Li7USe6 in R3 / ML-r2SCAN+rVV10, quasi-harmonic to first order / mean linear thermal expansion coefficient at 300 K from r2SCAN: 21.5 ppm/°C
Cr6Co19Si2 in R3 / ML-r2SCAN / mean linear CTE at 300 K: 12.0 ppm/°C
TiGe2O6 in Cc / ML-r2SCAN / mean linear CTE at 300 K: 7.5 ppm/°C
BAlN2 in Pna2_1 / ML-r2SCAN / mean linear CTE at 300 K: 3.1 ppm/°C